Estimates, from a fitted model

# ML-estimated effective mass of electrons [m₀]
CsAl₀.₅W₁.₅O₆: 2.4
Cd₁.₄₅Al₁.₁Sn₀.₃₁₅Ge₀.₁₃₅O₄: 0.34
Cd₁.₄₅In₀.₈₈Sc₀.₂₂Sn₀.₄₅O₄: 0.23